rhombohedral Ga2O3 (01-12) covered by ErMg (100) / ML-r2SCAN+rVV10 (remark: this method failed a lab check) / work of separation: 3.7 J/m²